# Output of a DFT surrogate for known or invented materials (not simulated directly)

Calculations on LiSr4CeZn4P7 (space group R3m) (at 300 K) with ML-r²SCAN yield a lattice thermal conductivity without isotope scattering of 3.7 W/mK.